Approximate values from a learned model (not calculations)

With ML-r²SCAN, we obtain for a largely disordered Zr3Ti/a-Al2O3 gate stack, with 4.5 interfacial O atoms per nm² (remark: a learned potential made the glass) a unrelaxed work of separation of 3.05 J/m². With ML-r2SCAN+rVV10, we obtain for 1L-PdSe2 contacted by VS2 a unrelaxed work of separation of 0.30 J/m².